Learned estimates of DFT results (not calculations).

With ML-r²SCAN+rVV10, we obtain for the (10-12) surface of AcInGa [P63mc] a surface energy σ of 1.03 J/m^2.